Machine-learning estimates, not calculations

monoclinic Nb2Se3(10-1)/orthorhombic NiGe(001) junction; ML-estimated r2SCAN+rVV10; work of separation W_sep 0.92 J/m²
P-3m1 ZrTe2(0001) on Pm-3m Ni3Si(110); ML-estimated r2SCAN+rVV10; work of separation W_sep 1.85 J/m²
P63/mmc Tc(10-10) on I4/mcm Mo5Ge3(110); ML-estimated r2SCAN+rVV10; work of separation W_sep 4.41 J/m²
cubic LaS(100)/tetragonal Mo2N(100) junction; ML-estimated r2SCAN+rVV10; work of separation W_sep 1.69 J/m²
cubic Na2S(110)/cubic RuSi(110) junction; ML-estimated r2SCAN+rVV10; work of separation W_sep 1.21 J/m²
orthorhombic CsCuO(010)/cubic Na2Te(111) junction; ML-estimated r2SCAN+rVV10; work of separation W_sep 0.4 J/m²
orthorhombic V2C(010)/cubic Au(111) junction; ML-estimated r2SCAN+rVV10; work of separation W_sep 3.16 J/m²
P-3m1 Co2AlSi2(0001) on P-3m1 Mg3Sb2(0001); ML-estimated r2SCAN+rVV10 (remark: this method failed a lab check: work of separation); work of separation W_sep 1.3 J/m²
orthorhombic NiGe(101)/tetragonal LaOF(101) junction; ML-estimated r2SCAN+rVV10 (remark: this method failed a lab check: work of separation); work of separation W_sep 1.03 J/m²
hexagonal MoP(10-11)/orthorhombic Cu3Sn(021) junction; ML-estimated r2SCAN+rVV10; work of separation W_sep 2.85 J/m²
Pm-3n Mo3Ge(111) on P4/mmm CuAu(001); ML-estimated r2SCAN+rVV10; work of separation W_sep 4.02 J/m²
Pm-3m Ti3AlC(100) on Pm-3m ThRh3(100); ML-estimated r2SCAN+rVV10; work of separation W_sep 6.71 J/m²
Sb(0001) on V-ended V3Si(001) (A15 structure); ML-estimated r2SCAN+rVV10 (remark: this method has passed no lab check, and failed one on pairs that react); work of separation W_sep 2.2 J/m²
Fm-3m Ag(111) on P3121 GeO2(01-11); ML-estimated r2SCAN+rVV10 (remark: this method failed a lab check: work of separation); work of separation W_sep 1.8 J/m²
Fddd TiSi2(010) on F-43m InP(111)A; ML-estimated r2SCAN+rVV10 (remark: this method failed a lab check: work of separation); work of separation W_sep 1.63 J/m²
tetragonal Ta2B(101)/orthorhombic Ta5B6(010) junction; ML-estimated r2SCAN+rVV10; work of separation W_sep 5.34 J/m²
cubic VRh3(100)/orthorhombic FeSe2(101) junction; ML-estimated r2SCAN+rVV10 (remark: this method failed a lab check: work of separation); work of separation W_sep 2.76 J/m²
cubic CoSi(110)/tetragonal AcOCl(001) junction; ML-estimated r2SCAN+rVV10 (remark: this method failed a lab check: work of separation); work of separation W_sep 0.36 J/m²
trigonal CdAs2O6(10-12)/cubic Rb2SnCl6(100) junction; ML-estimated r2SCAN+rVV10; work of separation W_sep 0.39 J/m²
Pm-3n Nb3Te(111) on Fm-3m Pd(111); ML-estimated r2SCAN+rVV10; work of separation W_sep 4.34 J/m²
tetragonal MnPt(101)/hexagonal Ho(0001) junction; ML-estimated r2SCAN+rVV10; work of separation W_sep 3.39 J/m²
tetragonal CoPt(001)/cubic BAs(110) junction; ML-estimated r2SCAN+rVV10 (remark: this method failed a lab check: work of separation); work of separation W_sep 3.29 J/m²
cubic LuIr2(110)/tetragonal Nb5Si3(110) junction; ML-estimated r2SCAN+rVV10; work of separation W_sep 5.33 J/m²
R-3c ScBO3(10-14) on I4122 CdAs2(110); ML-estimated r2SCAN+rVV10; work of separation W_sep 0.49 J/m²
cubic Cr3Si(100)/tetragonal Mo5Ge3(100) junction; ML-estimated r2SCAN+rVV10; work of separation W_sep 3.52 J/m²
hexagonal Ti3SiC2(10-12)/cubic Al(100) junction; ML-estimated r2SCAN+rVV10; work of separation W_sep 2.78 J/m²
tetragonal Ba2ZrO4(001)/cubic ScF3(100) junction; ML-estimated r2SCAN+rVV10; work of separation W_sep 0.36 J/m²
Cu(111)/B-terminated aluminium diboride-type YB2(0001) interface; ML-estimated r2SCAN+rVV10 (remark: this method has passed no lab check, and failed one on pairs that react); work of separation W_sep 4.51 J/m²
hexagonal SrAg5(0001)/cubic Ag(100) junction; ML-estimated r2SCAN+rVV10; work of separation W_sep 2.14 J/m²
trigonal MgAl2C2(10-11)/tetragonal MgGeAs2(110) junction; ML-estimated r2SCAN+rVV10; work of separation W_sep 1 J/m²
Cd(0001)/O-terminated delafossite-type PtCoO2(0001) interface; ML-estimated r2SCAN+rVV10 (remark: this method has passed no lab check, and failed one on pairs that react); work of separation W_sep 2.37 J/m²
orthorhombic PtGe(001)/orthorhombic MgTe2O5(010) junction; ML-estimated r2SCAN+rVV10 (remark: this method failed a lab check: work of separation); work of separation W_sep 0.82 J/m²